Machine-learning estimates, not calculations

YGe$_3$(001) on top of Ge$_2$As$_2$Te$_5$(0001) by ML-estimated r2SCAN+rVV10 (remark: this method failed a lab check: work of separation) → work of separation 0.8 J/m²
BaSe$_3$(100) on top of K$_3$OI(110) by ML-estimated r2SCAN+rVV10 → work of separation 0.39 J/m²
K$_2$S(111) on top of MgAl$_2$Se$_4$(0001) by ML-estimated r2SCAN+rVV10 → work of separation 0.17 J/m²
V(110) on top of Pd(100) by ML-estimated r2SCAN+rVV10 → work of separation 5.34 J/m²
LaCuOSe(102) on top of BaSnO$_3$(100) by ML-estimated r2SCAN+rVV10 → work of separation 1.6 J/m²
Ti$_2$AlC(0001) on top of Ir(111) by ML-estimated r2SCAN+rVV10 → work of separation 6.31 J/m²
Pt$_5$Se$_4$(001) on top of CdSnP$_2$(110) by ML-estimated r2SCAN+rVV10 (remark: this method failed a lab check: work of separation) → work of separation 0.92 J/m²
P63/mmc Hf(10-10) on P21/m V2O5(001) by ML-estimated r2SCAN+rVV10 (remark: this method failed a lab check: work of separation) → work of separation 5.36 J/m²
Nb(110) on OsB2(110) (ruthenium diboride structure) by ML-estimated r2SCAN+rVV10 (remark: this method has passed no lab check, and failed one on pairs that react) → work of separation 4.96 J/m²
Zn(0001) on CaTiO3(100) (orthorhombic perovskite structure) by ML-estimated r2SCAN+rVV10 (remark: this method failed a lab check: a work of adhesion's change between two substrates) → work of separation 0.63 J/m²
SrPd$_2$(110) on top of TiW(110) [bcc (110)] by ML-estimated r2SCAN+rVV10 → work of separation 3.41 J/m²
MoSi$_2$(101) on top of Bi$_2$Te$_3$(0001) by ML-estimated r2SCAN+rVV10 (remark: this method failed a lab check: work of separation) → work of separation 0.59 J/m²
ZrTe$_2$(0001) on top of body-centered cubic W(111) by ML-estimated r2SCAN+rVV10 → work of separation 1.79 J/m²
PtCoO$_2$(0001) on top of Cs$_2$PbCl$_6$(100) by ML-estimated r2SCAN+rVV10 (remark: this method failed a lab check: work of separation) → work of separation 0.74 J/m²
CuMnAs(100) on top of YGa$_2$(10$\bar{1}$1) by ML-estimated r2SCAN+rVV10 → work of separation 1.96 J/m²
Cu$_3$Au(111) coating on BaF$_2$(111) by ML-estimated r2SCAN+rVV10 (remark: this method failed a lab check: a work of adhesion's change between two substrates) → work of separation 0.5 J/m²
Tm(10$\bar{1}$1) on top of Pt(111) by ML-estimated r2SCAN+rVV10 → work of separation 5.26 J/m²
Fm-3m TbAs(100) on Pm-3m TmMg(100) by ML-estimated r2SCAN+rVV10 → work of separation 2.2 J/m²
P63/mmc Nb2AlC(0001) on P-62m CaAgP(10-10) by ML-estimated r2SCAN+rVV10 (remark: this method failed a lab check: work of separation) → work of separation 3.41 J/m²
AlInP$_2$(001) [zincblende (100)] on top of tetragonal BaTiO$_3$(100) by ML-estimated r2SCAN+rVV10 → work of separation 1.21 J/m²
GaSb(100) on top of LaP(100) by ML-estimated r2SCAN+rVV10 → work of separation 1.16 J/m²
Rh(100) on top of MgTe(10$\bar{1}$0) by ML-estimated r2SCAN+rVV10 (remark: this method failed a lab check: work of separation) → work of separation 1.91 J/m²
PtCoO$_2$(0001) on top of NaI(100) by ML-estimated r2SCAN+rVV10 (remark: this method failed a lab check: work of separation) → work of separation 1.36 J/m²
BaS(100) on top of FeSi(100) by ML-estimated r2SCAN+rVV10 → work of separation 1.62 J/m²
Nb$_3$Pt(110) on top of Mo$_2$GaC(0001) by ML-estimated r2SCAN+rVV10 → work of separation 4.98 J/m²
Fm-3m CaS(100) on P63/mmc MoS2(0001) by ML-estimated r2SCAN+rVV10 → work of separation 0.35 J/m²
CoSn$_2$(110) on top of BeO(0001)B by ML-estimated r2SCAN+rVV10 (remark: this method failed a lab check: work of separation) → work of separation 1.3 J/m²
AcH$_2$(111) on top of TiIr$_3$(111) by ML-estimated r2SCAN+rVV10 → work of separation 2.85 J/m²
Ag(111) on top of Mo$_3$Ga(110) by ML-estimated r2SCAN+rVV10 → work of separation 2.88 J/m²
Fm-3m Co2FeAl(110) on Pm-3m AuZn(100) by ML-estimated r2SCAN+rVV10 → work of separation 3.05 J/m²
cubic GeTe(110) on top of GaAs(110) by ML-estimated r2SCAN+rVV10 → work of separation 0.79 J/m²
Au(111) on top of MgTi$_2$O$_5$(001) by ML-estimated r2SCAN+rVV10 (remark: this method failed a lab check: work of separation) → work of separation 0.73 J/m²